Learned estimates of DFT results for known or invented materials (not simulated directly):

MnInZrSe3 (Cmcm); ML-DFT (PBEsol); electron-phonon resistivity at 300 K 149 uOhm cm